Q: What does ML-r2SCAN+U and HSE06 give for rhombohedral RhPr3Zn2O8 in R-3m, No. 166?
A: The static dielectric constant is 18.2.

Q: What does ML-r2SCAN and r2SCAN+rVV10 give for rhombohedral Zn5SeS4 in R3m, No. 160?
A: The static dielectric constant is 8.6.

Q: What does ML-r2SCAN+U and HSE06 give for triclinic Ti7Fe13O30 in P1, No. 1?
A: The static dielectric constant is 22.2.

Task: estimate the ML-r²SCAN result for orthorhombic CsClF4 in Immm, No. 71.
Answer: static dielectric constant 6.18